Machine-learning estimates, not calculations

a LaRh(001)/Pt(100) stack was studied in ML-r2SCAN+rVV10, where its ideal work of separation equals 4.05 J m-2. Fm-3m InTe(110) on Pm-3m TmMg(100) was studied in ML-r2SCAN+rVV10, where its ideal work of separation equals 2.46 J m-2. a MgB$_{2}$(10-11)/SnF$_{3}$(110) stack was studied in ML-r2SCAN+rVV10 (remark: this method failed a lab check: work of separation), where its ideal work of separation equals 2 J m-2. Within ML-r2SCAN+rVV10, a Tc(10-11)/CrO$_{2}$(110) stack is found to have an ideal work of separation of 3.05 J m-2.